Estimates from a network trained on simulations for known or invented materials (not simulated directly).

ML-r²SCAN predicts that Cu2MgAs2O8 [P1, no. 1] has an elastic constant C66 of 44.0 GPa.

ML-r2SCAN+rVV10 gives MgBi2F8 [C2/m] an estimated smallest direct band-gap energy E_g,dir of 5.17 eV.

ML-r²SCAN predicts that Y3SiB2Pt9 [P2, no. 3] has a density of states at the Fermi level of 0.327 per eV per atom.

ML-r²SCAN predicts that V2Ca3Rb2B4O15 [P-1, no. 2] has a Fröhlich electron-phonon coupling parameter for holes of 11.9.

ML-r²SCAN gives CuRuMn3 [Pmmn, no. 59] an ε_1 at 633 nm of 2.4.

ML-r2SCAN with HSE06 band edges gives the C self-interstitial in n-decane (C10H22) (in the growth environment that most promotes this defect) (remark: further charges may be stable) a defect formation energy of the -1 charge state for E_F at the valence band edge of 8.92 eV.

ML-r2SCAN+U predicts that BiCd2ScTeO8 [R3c, no. 161] (evaluated at temperature T = 300 K) has a median free path ℓ of the phonons that carry heat of 38 nm.

ML-r2SCAN+rVV10 predicts that Be2PbCs2F8 [R-3m, no. 166] has an E(VB) − E(VB−1) of 0.967 eV.

ML-r2SCAN+rVV10 gives Ir8H8ClN3S [P-1, no. 2] an estimated volume deformation potential of the minimum direct band gap of 0.39 eV.

ML-r²SCAN gives AuLa [P2_1/m, no. 11] an elastic constant C12 of 56 GPa.

ML-r2SCAN+rVV10 predicts that MoCa3O5 [P-1, no. 2] has a zero-point vibrational energy (ZPVE) of 60.0 meV/atom.

ML-r2SCAN+rVV10 shifted to the HSE06 gap gives C11H13Sb2O2PS [P-1, no. 2] a birefringence (λ = 589 nm) of 0.30.

ML-r²SCAN predicts that SiOSe [P-4, no. 81] has a m_h (∥ ab) of 1.48 m_e.

ML-r2SCAN shifted to the HSE06 gap predicts that VLuDy4Ba3O13 [I4_1/a, no. 88] has a RI at 589 nm (polarization ⊥ c) of 2.08.

ML-r²SCAN gives Lu3P2Se [P-3m1] an elastic constant C33 of 161 GPa.

ML-r2SCAN+rVV10 predicts that Zr(GaH4)4 [P-43m] has a band gap pressure coefficient of -137 meV/GPa.